- Fe₅CoZn₂ (Pbam): ML-r2SCAN C13 129 GPa
- Fe₂MnPd (Fm3̄m): ML-r2SCAN magnitude of the spin polarisation of the Fermi-level density of states 58.6 %
- ordered Sr₂.₅Ca₂.₅Mn₅Sn (P6̄m2): ML-r2SCAN imaginary part of the interband dielectric function at 0.75 eV 30.4
- ZnAlON (Pmc21), at 300 K: ML-r2SCAN κ_lat 26.5 W m-1 K-1
- SrPt₄Se₅ (Immm): ML-r2SCAN with spin–orbit coupling linear spin-splitting coefficient for holes 0.0000 eV Å
- LuBiO₄ (C2/c), (110) face: ML-r2SCAN direction-averaged surface stress (tensile positive) 0.39 N/m
- MoO₂ (P6₃/mmc), O-on-Mo antisite (OMo), in the growth that favours it most: ML-r2SCAN+rVV10 with HSE06 band edges (remark: further charges may be stable) defect formation energy ΔHD,q (q = 0, EF = EV) 5.87 eV
- Li3CuF7 (P3m1): ML-r2SCAN C44 26.7 GPa
- CaPt₅Al₇ (Imm2): ML-r2SCAN plasmonic quality factor −ε1/ε2 at 633 nm 0.49
- Sr7Cu16CdSi8Se32 (C2): ML-r2SCAN+rVV10 shifted to the HSE06 gap absorption threshold for vertical transitions at α = 1 μm⁻¹ 2.32 eV
- LiNbO3 (P4/mbm): ML-r2SCAN me* (DOS) 1.31 m_0
- Y₅Al₆Zn₂Ag₁₃ (P222₁): ML-r2SCAN minimum plasma frequency 2.73 eV
- Zn3Co3Ni19O28 (P21/m): ML-r2SCAN+U predicted hydrostatic deformation potential of the gap (dE_g/dlnV) 1.17 eV
- Sr₃Cu₂As₄ (C2/m): ML-r2SCAN cohesive energy 3.61 eV per atom
- Nb₂Cu₃O₈ (Pbam): ML-r2SCAN r2SCAN Eg w/o SOC 1.13 eV
- Ta3Nb2W (Imma): ML-r2SCAN ρ × λ (worst axis) 7.0 ×10⁻¹⁶ Ω m²
- Mg₂Zr₂Pa₃Sn₄ (P3̄m1): ML-r2SCAN imaginary part of the interband dielectric function at 5 eV 10.3
- BaInAl (C2/m): ML-r2SCAN imaginary part of the interband dielectric function at 0.75 eV 22.7
- amorphous silicon boron magnesium oxynitride (B/(Si+B+Mg) = 0.3, Mg/(Si+B+Mg) = 0.2, N/(N+O) = 0.06): ML-r2SCAN+rVV10 (remark: a learned potential made the glass) average coordination number of the cations 3.84
- ordered Mg₀.₅Hg₀.₅Te₀.₅S₀.₅ (R3m): ML-r2SCAN+rVV10 cohesive energy 2.77 eV per atom
- TiPO4 (C2/m): ML-r2SCAN+U Poisson's ratio 0.281
- Sc₄PdSn₃ (Pmm2): ML-r2SCAN universal anisotropy factor AU 1.67
- ZrMn4Cl (F-43m): ML-r2SCAN inverse volume compressibility 62 GPa
- Ti₄Ta₂Si₃C₃ (C2/c): ML-r2SCAN interband ε2 averaged over 800–2500 nm 30.3